Estimates for ideal, clean interfaces

At the surrogate r2SCAN+rVV10 level, Rh₂P(110) [Fm3̄m] on a Re(0001) [P6₃/mmc] substrate shows a work of separation of 4.18 J/m².
According to surrogate r2SCAN+rVV10, P63/mmc Ti2InN(10-10) on Pm-3m TmIn3(100) has a work of separation of 1.59 J/m².
According to surrogate r2SCAN+rVV10, Pt₂Si(100) [I4/mmm] on a RbSmO₂(101̄1) [R3̄m] substrate (remark: this method failed a lab check: work of separation) has a work of separation of 0.64 J/m².
At the surrogate r2SCAN+rVV10 level, TaN(100) [Fm3̄m] on a TiAl(110) [P4/mmm] substrate shows a work of separation of 2.66 J/m².
At the surrogate r2SCAN+rVV10 level, ScRh₃(110) [Pm3̄m] on a NiAl(110) [Pm3̄m] substrate shows a work of separation of 4.22 J/m².
At the surrogate r2SCAN+rVV10 level, ZrTe(112̄0) [P6̄m2] on an Ir(111) [Fm3̄m] substrate shows a work of separation of 3.07 J/m².
At the surrogate r2SCAN+rVV10 level, a Be(0001) coating on BaWO₄(001) (scheelite type) (remark: this method failed a lab check: a work of adhesion's change between two substrates) shows a work of separation of 0.52 J/m².
At the surrogate r2SCAN+rVV10 level, Mo₃Ge(110) [Pm3̄n] on a Lu₂O₃(110) [Ia3̄] substrate (remark: this method failed a lab check: work of separation) shows a work of separation of 2.26 J/m².
According to surrogate r2SCAN+rVV10, FeNi₃(100) [Pm3̄m] on a ZnS(100) [F4̄3m] substrate (remark: this method failed a lab check: work of separation) has a work of separation of 2.54 J/m².
At the surrogate r2SCAN+rVV10 level, Sr₃SiO(010) [Pnma] on a HfO₂(100) [Pca2₁] substrate shows a work of separation of 1.49 J/m².
According to surrogate r2SCAN+rVV10, Pm-3m FeCo(110) on Pnna BiTaO4(010) (remark: this method failed a lab check: work of separation) has a work of separation of 0.6 J/m².
According to surrogate r2SCAN+rVV10, Fm-3m Co(100) on R-3m RbSmS2(0001) (remark: this method failed a lab check: work of separation) has a work of separation of 0.29 J/m².
At the surrogate r2SCAN+rVV10 level, Ru₂Si(100) [Pnma] on a TaSe₃(101̄) [P2₁/m] substrate shows a work of separation of 1.61 J/m².
According to surrogate r2SCAN+rVV10, P-6m2 MoP(10-10) on Pnnm CuSe2(101) has a work of separation of 1.09 J/m².
At the surrogate r2SCAN+rVV10 level, CuI(110) [F4̄3m] on a K₃Bi(0001) [P6₃/mmc] substrate shows a work of separation of 0.39 J/m².
According to surrogate r2SCAN+rVV10, CaS(100) [Fm3̄m] on a PtP₂(100) [Pa3̄] substrate has a work of separation of 0.72 J/m².